compound, space group, case, theory, formation energy [eV]
orthorhombic TlCuNpS3, Cmcm, "V_{Cu}^{×}, Cu-rich conditions", ML-DFT (r2SCAN), 1.14